Estimated by a model fitted to DFT

monoclinic hafnia, calcium-sodium pair (Ca_{Hf}–Na_{Hf}) by ML-predicted DFT-HSE06 -> complex binding energy for (Ca_{Hf}-Na_{Hf}) (q = 0) from Ca_{Hf} (q = 0) + Na_{Hf} (q = 0) (positive means attraction) 1.13 eV